Estimates from a network trained on simulations for known or invented materials.

When MnNiCa2O6 [P312, no. 149] (at 300 K) is calculated with ML-r2SCAN+U, the isotopically pure lattice thermal conductivity is 17 W/(m K).
We ran ML-r2SCAN+rVV10 with HSE06 band edges on P63/mmc PtSb(10-11) on P63mc InN(10-10) (remark: this method failed a lab check) and found that its electron barrier is -0.6 eV.